the Ca1 Cl3 Cs1(10-10) surface [P63/mmc, no. 194] (from the bulk band edges) was studied in ML-r2SCAN+U, where its ionization potential equals 6.82 eV. a Td-WTe2 contact to 1L-MoSi2N4 was studied in ML-r2SCAN+rVV10 with HSE06 band edges (remark: this method failed a lab check), where its electron barrier height equals 0.95 eV. Within ML-r2SCAN with hybrid band edges, amorphous Ti0.9B0.1O1.95 on monolayer WSe2 (remark: a learned potential made the glass; this method failed a lab check) is found to have an electron barrier height of -0.35 eV. Ca3 In10 La10 Ni3 [Cmcm, no. 63] was studied in ML-HSE, where its predicted electronic band gap equals 0.00 eV. Within ML-r²SCAN, amorphous Hf oxynitride with 12% N (remark: a learned potential made the glass) is found to have a low-frequency dielectric constant of 20.8. Within ML-r2SCAN with HSE06's shift, amorphous In14Al4Te65S17 (remark: a learned potential made the glass; this method failed a lab check) is found to have a predicted Tauc gap of 0.68 eV. Within ML-r²SCAN, Cd1 P1 Ra1 S2 Sm1 [Pnma, no. 62] is found to have an ε_elec from r2SCAN of 6.92. a film of trigonal La2O3(01-11) on orthorhombic LaOS(111), lattice match 2 was studied in ML-r2SCAN+rVV10 with HSE06 band edges, where its valence band lineup (La2O3 measured from LaOS) equals -2.02 eV. Within ML-r2SCAN+rVV10 with HSE06 band edges, a film of orthorhombic Sb2Se3(101) on cubic SrO(100) is found to have a valence band lineup (Sb2Se3 measured from SrO) of -0.14 eV. Within ML-r²SCAN, amorphous Si40Mg33Zn27 oxide (remark: a learned potential made the glass) is found to have a low-frequency dielectric constant of 8.0. CdTe(110) contacted by CoSi was studied in ML-r²SCAN, where its interface energy per unit area equals 1.81 J/m². the Mo1 O5 Sc2(11-1) surface [C2/m, no. 12] (from the bulk band edges) was studied in ML-r²SCAN, where its ionization potential equals 4.89 eV. La3 Mg1 Na4 Zn8 [Cmcm, no. 63] was studied in ML-r²SCAN, where its shear modulus G equals 15.7 GPa. Within ML-r²SCAN, As4 Sm3 Ti1 [P3m1, no. 156] (remark: 4f levels left out) is found to have a predicted electronic band gap of 0.00 eV. Within ML-r²SCAN, Be9 Co5 La3 Y2 [I4/mmm, no. 139] is found to have a bulk modulus B of 71 GPa. Within ML-r²SCAN, glassy NbO0.64N1.24 (remark: a learned potential made the glass) is found to have a low-frequency dielectric constant of 32.9.